Surrogate-model predictions

[ML-predicted r2SCAN+rVV10] hexagonal TiSe(101̄0)/monoclinic MgMoO₄(110) junction (remark: this method failed a lab check: work of separation): ideal work of separation = 0.2 J/m2
[ML-predicted r2SCAN+rVV10] orthorhombic Hf₃AlN(001)/SnSe(100) (Pnma) junction (remark: this method failed a lab check: work of separation): ideal work of separation = 1.7 J/m2
[ML-predicted r2SCAN+rVV10] hexagonal Pt₂B(0001)/hexagonal Mg(0001) junction: ideal work of separation = 3.5 J/m2
[ML-predicted r2SCAN+rVV10] Fm-3m Al(110) on Cmc21 BaMgF4(010) (remark: this method failed a lab check: work of separation): ideal work of separation = 0.5 J/m2